Please note that all values here are machine-learned estimates of the indicated method's results, not actual calculations or measurements. Some random noise has been added.

The entry for the nearest-neighbour configuration of one Ni atom in an interstitial position and interstitial Ni in α-Al2O3 records the estimated HSE06 complex binding energy (sum of the two neutral formation energies minus that of the neutral pair) as about 1.06 eV.
For reference, the estimated HSE06 defect-defect binding energy for InGaZnO4 containing a single F interstitial and Mn at a site normally held by Zn as nearest neighbours (remark: all defects neutral) is about 3.8 eV.
The predicted neutral-state binding energy for the centre in zinc-blende GaSb resulting from the capture of interstitial Cr by a vacancy on the Ga sublattice, using estimated HSE06, is about 2.5 eV.
System: a vacancy left by a missing O atom immediately neighbouring substitutional Pt on the Ge site in quartz-type GeO2; functional: estimated HSE06; binding energy (neutral pair relative to its separate neutral parts, positive if bound): about 3.94 eV.
Going by estimated HSE06, the binding energy (cost of moving the two defects far apart, all species neutral) for one Mg atom in place of a host Sc atom with an interstitial Ta atom as its nearest neighbour in bixbyite Sc2O3 should be about 5.0 eV.
